According to ML-r²SCAN, amorphous tungsten-molybdenum-boron (36 at.% W, 31 at.% Mo and 33 at.% B) (remark: a learned potential made the glass; the modulus is about 15% above a fully relaxed glass's) has a Young's modulus of 274 GPa.

According to ML-r²SCAN+rVV10, melt-quenched amorphous Zr-Nb-O (cation ratio Zr:Nb = 52:48) (remark: a learned potential made the glass) has a Young's modulus of 105 GPa.